At the ML-DFT (r2SCAN) level, Y5ScZn6 [Cmmm] shows an estimated Eg of 0.00 eV.

According to ML-r²SCAN+rVV10, Sc2TiTe5 [I4/mmm] has an estimated Eg of 0.00 eV.